The numbers that follow are not calculations or measurements: all are machine-learned estimates of what the specified method would give. Some random noise has been added.

The relaxed work of adhesion that ML-estimated r2SCAN+rVV10 assigns to the RuAl(110)/Mg-ended cubic perovskite-type KMgF3(001) interface with Cl at a dose of 5.3e14 cm^-2 (remark: this method failed a lab check: a work of adhesion's change between two substrates) is about 0.2 J/m2.
Here the impurity-modified work of separation for an overlayer of Pd(001) on ZrO2(101) (tetragonal zirconia structure) with H impurities at 7.7e14 cm⁻² at the buried interface (remark: this method failed a lab check: a work of adhesion's change between two substrates) is given by ML-estimated r2SCAN+rVV10 as 0.9 J/m².
For the interfacial work of separation (both surfaces relaxed, impurity retained by the one that binds it more strongly) for CuAu(101) bonded to TaC(001) (rock salt structure) with 1.0e15 H atoms per square centimetre in between (remark: not checked against measurements), the ML-estimated r2SCAN value is 0.76 J/m².
The ML-estimated r2SCAN work of separation for the interface between Ta(110) and TiO2-ended SrTiO3(001) (cubic perovskite structure) containing Zr at a dose of 1.3e15 cm^-2 (remark: not checked against measurements) is 2.1 J/m2.
Within ML-estimated r2SCAN, the relaxed film-substrate work of separation for Cr(110) in contact with Pb-ended tetragonal perovskite-type PbTiO3(100) across an interface containing O at 0.81 monolayer coverage (remark: not checked against measurements) comes to 0.36 J/m2.
The ML-estimated r2SCAN functional places the work of adhesion (energy per area to part the interface into relaxed surfaces, leaving the impurity where the energy is lower) for the Cu3Au(111)/IrO2(110) (rutile structure) boundary decorated with B impurities at 1.4e15 cm⁻² (remark: not checked against measurements) at about 1.2 J/m².
With ML-estimated r2SCAN+rVV10, the relaxed adhesion energy (work per area to split the interface, minimized over which surface keeps the impurity) for a film of Rh(111) on X1 oxyorthosilicate-type La2SiO5(100) with 1.0e15 Cl atoms per square centimetre at the interface (remark: this method failed a lab check: a work of adhesion's change between two substrates) is 0.94 J/m².
Estimated interfacial work of separation (both surfaces relaxed, impurity retained by the one that binds it more strongly) for the K(110)/rock salt-type TiN(110) boundary decorated with S impurities at 1.1e15 cm⁻² (remark: not checked against measurements) (ML-estimated r2SCAN): 2.0 J/m2.
In the ML-estimated r2SCAN+rVV10 description of an interface holding F at 5.9 atoms per nm² between Nb(110) and matlockite-type LaOCl(001) (remark: this method failed a lab check: a work of adhesion's change between two substrates), the impurity-modified work of separation is about 0.8 J/m².
For a layer of Ag(001) on a substrate of rutile-type MgF2(100) with 2.4 B atoms per square nanometre sandwiched between them (remark: this method failed a lab check: a work of adhesion's change between two substrates), the relaxed work of adhesion at the ML-estimated r2SCAN+rVV10 level of theory is 0.3 J/m2.
System: the Ni(111)/rock salt-type VN(110) interface after the addition of 1/2 ML of H (remark: not checked against measurements); functional: ML-estimated r2SCAN; impurity-modified work of separation: about 2.1 J/m2.
